Estimated by a model fitted to DFT

Formula; System; Method; Complex binding energy (Fermi level at the host's own trapped hole's level, positive = bound) [eV]
bixbyite In₂O₃; N–P defect pair (NO–PO); ML-DFT-HSE06; -3.19